ScTiCoRh (P4mm, tetragonal) by ML-r2SCAN meta-GGA => ε′(633 nm) 7.0